Surrogate-model predictions

Within ML-estimated r2SCAN+rVV10, a film of SiC(110) (F-43m) on NaCl(100) (Fm-3m) is found to have a work of separation (WoS) of 0.48 J m-2. Within ML-estimated r2SCAN+rVV10, a film of Zr(10-11) (P63/mmc) on SiTe2(0001) (P-3m1) is found to have a work of separation (WoS) of 2.98 J m-2. a film of ScPtSb(100) (F-43m) on AgInTe2(001) (I-42d) was studied in ML-estimated r2SCAN+rVV10, where its work of separation (WoS) equals 1.42 J m-2. F-43m CuI(110) on I4/mmm Tb2O2Te(103) was studied in ML-estimated r2SCAN+rVV10, where its work of separation (WoS) equals 0.56 J m-2. a film of Rh(111) (Fm-3m) on CrO2(110) (P42/mnm) was studied in ML-estimated r2SCAN+rVV10, where its work of separation (WoS) equals 1.96 J m-2. Cu3Au(111) on Sr-ended SrVO3(001) (cubic perovskite structure) was studied in ML-estimated r2SCAN+rVV10 (remark: this method has passed no lab check, and failed one on pairs that react), where its interfacial cleavage energy equals 1.09 J m-2. Within ML-estimated r2SCAN+rVV10, a film of InP(110) (F-43m) on Ca3SnO(110) (Pm-3m) is found to have a work of separation (WoS) of 1.02 J m-2. Within ML-estimated r2SCAN+rVV10, Fm-3m TaN(100) on F-43m TmNiSb(100) (remark: this method failed a lab check: work of separation) is found to have a work of separation (WoS) of 2.06 J m-2. Within ML-estimated r2SCAN+rVV10, P4/mmm TiAl(101) on I41/amd ThSiO4(100) (remark: this method failed a lab check: work of separation) is found to have a work of separation (WoS) of 1.28 J m-2. a film of Ti3AlC2(0001) (P63/mmc) on MgS(100) (Fm-3m) was studied in ML-estimated r2SCAN+rVV10 (remark: this method failed a lab check: work of separation), where its work of separation (WoS) equals 1.96 J m-2. a film of PtIn2(111) (Fm-3m) on TaB2(10-11) (P6/mmm) was studied in ML-estimated r2SCAN+rVV10, where its work of separation (WoS) equals 1.61 J m-2. Within ML-estimated r2SCAN+rVV10, a film of La2BiO2(103) (I4/mmm) on BeTe(110) (F-43m) (remark: this method failed a lab check: work of separation) is found to have a work of separation (WoS) of 0.75 J m-2.